Estimates from a network trained on simulations for known or invented materials (not simulated directly):

Fe5Si4Ni6Sb5 in P63mc | ML-DFT-r2SCAN | solar absorptance αs (opaque): 45.5 %
SrMg2Si2B in P4/mmm | ML-DFT-r2SCAN | solar absorptance αs (opaque): 56.1 %
Y3Mg3RhNiCu in P-6 | ML-DFT-r2SCAN | solar absorptance αs (opaque): 35.2 %
La5Pd2Sb in I4/mcm | ML-DFT-r2SCAN | solar absorptance αs (opaque): 42.8 %